Properties predicted by machine learning for possibly hypothetical materials (not simulated directly).

monoclinic Ag2SeO3 (P21/c, monoclinic), paired Ag-on-Se and Se-on-Ag antisites, charge: 0 by ML-r2SCAN meta-GGA → energy required to interchange two atoms on nearby lattice sites 2.55 eV
tetragonal AuIr12(310) (I4/m, tetragonal) by an ML model of the study of adsorption in HSE06+D4 (starting from r2SCAN's structures) → energy of adsorption of hydrogen from D4-corrected HSE06 -0.80 eV